# Output of a DFT surrogate for known or invented materials

ML-r2SCAN run on Ga2Zn5 (space group C2/c, No. 15) finished: interband ε2 (2 eV) = 36.0
ML-r2SCAN+rVV10 run on Ca4As2PS (space group P2/m) finished: interband ε2 (2 eV) = 3.26
ML-r2SCAN run on TaW3Ir4 (space group Pmmn, No. 59) finished: interband ε2 (2 eV) = 23.0
ML-r2SCAN run on Ru4Al (space group Immm, No. 71) finished: interband ε2 (2 eV) = 43.4
ML-r2SCAN run on La4Rh12Pt3As (space group Im-3m, No. 229) finished: interband ε2 (2 eV) = 23.6
ML-r2SCAN run on SrMg2Si2 (space group P4/nmm, No. 129) finished: interband ε2 (2 eV) = 11.7
ML-r2SCAN run on La12In4Ir3Os (space group P-31m, No. 162) finished: interband ε2 (2 eV) = 15.6
ML-r2SCAN run on La9Ga9Cu10C2 (space group Cm) finished: interband ε2 (2 eV) = 19.3
ML-r2SCAN run on CaRh3 (space group R-3m, No. 166) finished: interband ε2 (2 eV) = 24.4
ML-r2SCAN run on YIrZnV2 (space group I-4m2) finished: interband ε2 (2 eV) = 22.0
ML-r2SCAN run on LaAgAuSb (space group R3m, No. 160) finished: interband ε2 (2 eV) = 18.9
ML-r2SCAN run on Mn28Ga22Fe5Co14 (space group C2) finished: interband ε2 (2 eV) = 20.5
ML-r2SCAN run on CrPtRuRh (space group Pmmm, No. 47) finished: interband ε2 (2 eV) = 36.9
ML-r2SCAN+rVV10 run on LuO (space group P63/m) finished: interband ε2 (2 eV) = 6.9
ML-r2SCAN run on Sc3NiPt2Zn2Al (space group Amm2, No. 38) finished: interband ε2 (2 eV) = 17.2
ML-r2SCAN run on BaLaNb2O6 (space group Cmmm, No. 65) finished: interband ε2 (2 eV) = 1.29